Machine-learning estimates, not calculations

Interstitial P atoms in charge state -1 in GaSb (F-43m) (zinc-blende) was studied in ML-predicted r2SCAN, where its kinetic barrier to long-range diffusion equals 0.7 eV.
Within surrogate r2SCAN, the interstitial Pd atom carrying total charge 0 in BAs (zinc-blende) is found to have a migration barrier of 1.08 eV.
Within ML-estimated r2SCAN, substitutional Fe on the Zr sublattice diffusing with a Zr vacancy in the -3 charge state in ZrO2 (P21/c) (monoclinic) is found to have a hopping barrier for long-range diffusion of 2.76 eV.
Within surrogate HSE06, Ag migration by the vacancy mechanism in ZnSe (F-43m) (zinc-blende, on Zn's site, paired with a vacancy of Zn, charge -3) is found to have an energy barrier for diffusion (excluding formation) of 1.45 eV.
Pd in interstitial configuration [+1] in wurtzite BeO was studied in ML-estimated HSE06, where its migration barrier equals 0.9 eV.
The 0 state of vacancy-assisted Ta on Si sites (with V_Si) in Si (Fd-3m) (diamond-cubic) was studied in surrogate HSE06, where its migration barrier equals 2.33 eV.
Within ML-r2SCAN, Mg on Si moving with a neighbouring V_Si in TiSi2 (C54) is found to have a migration barrier of 1.25 eV.
Within estimated r2SCAN, Mo_Au–V_Au pair in fcc Au is found to have a diffusion barrier of 1.04 eV.